{"formula": "Sn5Fe3Zn2", "sg": "I213, No. 199", "xc": "ML-r²SCAN", "permittivity at 633 nm (ε2)": 29}
{"formula": "ZrPtGa6", "sg": "R-3m", "xc": "ML-r²SCAN", "permittivity at 633 nm (ε2)": 27}
{"formula": "LaBeIn4Ni2Ge3", "sg": "R-3m, No. 166", "xc": "ML-r²SCAN", "permittivity at 633 nm (ε2)": 27}
{"formula": "ScIrCoGe3", "sg": "I4/mmm, No. 139", "xc": "ML-r²SCAN", "permittivity at 633 nm (ε2)": 19}
{"formula": "Y6Cu5Au", "sg": "Pnma", "xc": "ML-r²SCAN", "permittivity at 633 nm (ε2)": 8}
{"formula": "Zr10Ge6C", "sg": "P-31m, No. 162", "xc": "ML-r²SCAN", "permittivity at 633 nm (ε2)": 18}
{"formula": "ZrCo2", "sg": "Cmcm, No. 63", "xc": "ML-r²SCAN", "permittivity at 633 nm (ε2)": 28}
{"formula": "Ca6Sb2NSe", "sg": "Fm-3m, No. 225", "xc": "ML-r2SCAN+rVV10", "permittivity at 633 nm (ε2)": 0}
{"formula": "Hf4CuIn3", "sg": "I4/mmm, No. 139", "xc": "ML-r²SCAN", "permittivity at 633 nm (ε2)": 16}
{"formula": "Ti4W2Al3C3", "sg": "C2/c, No. 15", "xc": "ML-r²SCAN", "permittivity at 633 nm (ε2)": 17}
{"formula": "Nd4Zn9SnGe7", "sg": "C222, No. 21", "xc": "ML-r²SCAN", "permittivity at 633 nm (ε2)": 29}
{"formula": "ThAu2Mn3", "sg": "P6/mmm", "xc": "ML-r²SCAN", "permittivity at 633 nm (ε2)": 20}